Within ML-r2SCAN, O at infinite dilution in fcc cadmium is found to have a heat of solution with respect to the pure elemental solute of -0.81 eV.
F-43m YNiSb(100) deposited on I4/mmm Y2BiO2(103) was studied in ML-r2SCAN+rVV10 (remark: this method failed a lab check), where its W_sep equals 1.51 J m-2.
C26H48As2O4 in P-1 was studied in ML-r2SCAN+rVV10, where its heat of formation equals -0.20 eV per atom.
amorphous Zn51Hf25Ge24 oxide was studied in ML-r2SCAN+rVV10 (remark: a learned potential made the glass), where its volumetric mass density equals 6.42 g cm⁻³.
Within ML-r2SCAN, a dilute Rh solute in Mn in P63/mmc is found to have a heat of solution with respect to the pure elemental solute of -0.94 eV.
Within ML-r2SCAN+U, ZnRh2SnO6 in R3 (at 300 K) is found to have a kL (no isotope scattering) of 12.6 W/(m·K).
Within ML-r2SCAN+rVV10, amorphous Zn63In32As5 alloy (remark: a learned potential made the glass) is found to have a volumetric mass density of 6.62 g cm⁻³.
Within ML-r2SCAN+rVV10, Tl5BiTaO3 in Cmc21 is found to have a heat of formation of -1.11 eV per atom.
tetragonal Mg-Zn-Al compound MgZnAl6 in P4/mmm was studied in ML-r2SCAN, where its heat of formation equals 0.05 eV per atom.
2L-RhO2 was studied in ML-r2SCAN+rVV10 (remark: this method failed a lab check), where its work of separation W_sep equals 0.458 J m-2.
the interface of KTaxNb1−xO3 (x = 0.5) with Sr0.5Pb0.5Hf0.75Ti0.25O3, strained to Ba0.5Ca0.5TiO3 (001) was studied in an ML model of a dielectric-dependent hybrid + SOC (remark: this method failed a lab check), where its conduction band offset (Sr0.5Pb0.5Hf0.75Ti0.25O3 relative to KTa0.5Nb0.5O3) equals 1.19 eV.
Within ML-r2SCAN with HSE06's shift, a-SiO2-WO3-ZrO2 (molar ratio 48:29:23) (remark: a learned potential made the glass; this method failed a lab check) is found to have a predicted Tauc optical gap of 4.48 eV.
Within ML-r2SCAN on a learned potential's paths, interstitial Sr diffusion in rhombohedral Sr3SmCoS6 (strontium samarium cobalt sulfide) in R-3c (ion charge: 2, path: the easiest) is found to have a migration barrier of 0.55 eV.
rhombohedral Ir-Ni-Sn compound Ir2NiSn4 in R-3m was studied in ML-r2SCAN, where its plasma energy ħω_p equals 5.33 eV.
Within ML-r2SCAN, tetragonal Y5Al2As (yttrium aluminum arsenide) in I4/mcm is found to have a shear modulus G of 32.4 GPa.
A N-on-Se substitution (N_{Se}) in monoclinic Ag3RhAl2Se6 (silver rhodium aluminum selenide) in C2 was studied in ML-r2SCAN with HSE06 band edges (remark: further charges may be stable), where its acceptor ionization energy (1-/0) equals 0.19 eV.